# Surrogate-model predictions

According to ML-BEEF-vdW, on RPBE's structures, the (301) surface of WPt4 [I4/m] has an adsorption energy ΔE_O calculated with the BEEF-vdW functional of -0.60 eV.

At the ML model of the study of adsorption in HSE06 (starting from r²SCAN's structures) level, a TiAl₃NiY₃O₁₂(332) slab [Ia3̄] shows an E_ads(F) from HSE06 of -0.36 eV.

At the ML-RPBE level, a Pr₄C₂F(0001) slab [R3̄m] shows a DFT-RPBE adsorption energy E_ads of N of -1.00 eV.

At the ML-RPBE level, the (10-11) surface of CaPt2Zn [R-3m] shows a DFT-RPBE adsorption energy E_ads of N of 0.83 eV.